Learned estimates of DFT results for possibly hypothetical materials (not first-principles results).

CdSSe (Se content 12.5%)/AlAsSb (Sb content 56.25%), (001) orientation, at the in-plane lattice constant of In$_{0.5}$Al$_{0.5}$As
functional: ML-HSE06 + SOC
remark: this method failed a lab check
hole barrier from the first layer into the second: -1.5 eV